Surrogate-model predictions

[ML-estimated HSE06] HfO2 (space group Pca21), potassium substituting for hafnium beside substitutional arsenic on the oxygen sublattice (remark: shallow levels aren't counted): transition level above valence band (0/-2) = 2.86 eV